Estimated by a model fitted to DFT

[estimated r²SCAN+rVV10] I41/amd YVO4 (100) on top of P63/mmc WS2 (0001): work of interfacial separation = 0.3 J m-2
[estimated r²SCAN+rVV10] P4/mbm Hf3Si2(110) on Fm-3m La(111): work of interfacial separation = 3.2 J m-2
[estimated r²SCAN+rVV10] R32 Ni3Se2 (10-11) on top of Pm-3m FeNi3 (111): work of interfacial separation = 2.4 J m-2
[estimated r²SCAN+rVV10] R-3m B (10-11) on top of P63mc BeO (11-20): work of interfacial separation = 1.3 J m-2
[estimated r²SCAN+rVV10] P42/mnm RuO2 (100) on top of Fm-3m PbS (100) (remark: this method failed a lab check: work of separation): work of interfacial separation = 0.6 J m-2
[estimated r²SCAN+rVV10] I4/mmm Gd2BiO2(001) on Fddd TiSi2(111): work of interfacial separation = 2.2 J m-2
[estimated r²SCAN+rVV10] P6/mmm NbAu2(11-20) on Fm-3m Pd(111): work of interfacial separation = 4 J m-2
[estimated r²SCAN+rVV10] Pm-3m HfRu (110) on top of P3221 CaIr2P2 (10-10) (remark: this method failed a lab check: work of separation): work of interfacial separation = 2.7 J m-2
[estimated r²SCAN+rVV10] P63/mmc Co (0001) on top of C2/m CuAl (001): work of interfacial separation = 3.4 J m-2
[estimated r²SCAN+rVV10] Pnma TiSi (001) on top of Fm-3m DyH2 (111): work of interfacial separation = 2.2 J m-2
[estimated r²SCAN+rVV10] Pm-3m SmRh (100) on top of P4/nmm TaMoN (001): work of interfacial separation = 2.8 J m-2
[estimated r²SCAN+rVV10] film of Ce (001) on rock salt-structured KBr (110) (remark: this method failed a lab check: a work of adhesion's change between two substrates): work of separation (WoS) = 0.5 J m-2
[estimated r²SCAN+rVV10] P6/mmm YSi2(10-10) on Pm-3m YbHg(100): work of interfacial separation = 2.2 J m-2
[estimated r²SCAN+rVV10] I41/a ZrGeO4 (112) on top of P42/nmc HfO2 (101): work of interfacial separation = 3.1 J m-2
[estimated r²SCAN+rVV10] P6/mmm SrPd5 (10-10) on top of R-3m CdCN2 (01-12) (remark: this method failed a lab check: work of separation): work of interfacial separation = 1.1 J m-2
[estimated r²SCAN+rVV10] P63/mmc Sc2O2S (0001) on top of P63/mmc WS2 (0001): work of interfacial separation = 0.3 J m-2